Output of a DFT surrogate for materials that may not exist.

monoclinic Pt3Ni2Zn6AlSr8 in C2/m / ML-r2SCAN / imaginary part of the dielectric constant due to interband transitions at 1.5 eV 17.4
LuScO3 in Pnma / ML-r2SCAN / bulk modulus of elasticity 184 GPa
Cmcm CaAg(010) on R-3m LaCuO2(01-12) / ML-r2SCAN+rVV10 / interface dipole potential 0.68 eV
orthorhombic Co4Ta3NpGe8 in Pna21 / ML-r2SCAN / lowest plasmon energy 19.5 eV